orthorhombic LaPd2As [Pnma, orthorhombic] by ML-DFT (r2SCAN) => elastic stiffness constant C11 147 GPa
monoclinic MnCu4Ag8Pd2 [Cm, monoclinic] by ML-DFT (r2SCAN) => mass density 10.0 g/cm³
orthorhombic SnTaC [Pmmn, orthorhombic] by ML-DFT (r2SCAN) => Fermi-level DOS including spin-orbit effects 0.321 per eV per atom
tetragonal SrFeSi2O6 [I4/m, tetragonal] by ML-hybrid DFT (HSE06) => estimated min. direct gap 3.62 eV
hexagonal Bi2Si [P-62m, hexagonal] by ML-DFT (r2SCAN) => interband contribution to ε2 at 3 eV 17.6
tetragonal Ta3V2RuPt2 [P4/mmm, tetragonal] by ML-DFT (r2SCAN) => lowest bare plasma energy over all polarisations 2.90 eV
tetragonal MoZn6Rh [P4/mmm, tetragonal] by ML-DFT (r2SCAN) => d ln M/d ln V 3.95
rhombohedral NiSi64 [R-3m, rhombohedral], zinc-for-silicon substitution by ML-r²SCAN, against HSE06's band edges => deepest defect level measured from the nearest band edge 0.194 eV
Ba2ScCl7 [P4] by ML-r²SCAN+rVV10 => Debye temperature θD from the average phonon frequency 292 K
Zn2Ge2AsP3 [C2], Gd on Zn's site, in the growth that favours it most by ML-r²SCAN with HSE06 band edges (remark: further charges may be stable) => formation energy (charge -1, Fermi level at VBM) 4.91 eV
monoclinic C8H10Br2ZnN4O2 [C2/c, monoclinic] by ML-r²SCAN+rVV10 and HSE06 => frequency of the highest polar LO mode 3527 cm^-1
triclinic PdC6B4H12Cl2 [P-1, triclinic] by ML-r²SCAN+rVV10 shifted to the HSE06 gap => reciprocal dispersive power 28.1